Formula	Space group	Theory	Minimum plasma frequency [eV]
TaAlN$_2$	No. 59	ML-r2SCAN	0.91
Ca$_2$Co$_3$Rh$_2$B$_4$	No. 69	ML-r2SCAN	2.66
Cu$_8$Au$_2$In	No. 189	ML-r2SCAN	6.63
ZrNbAl$_3$Bi$_2$PdAu$_2$	No. 187	ML-r2SCAN	2.04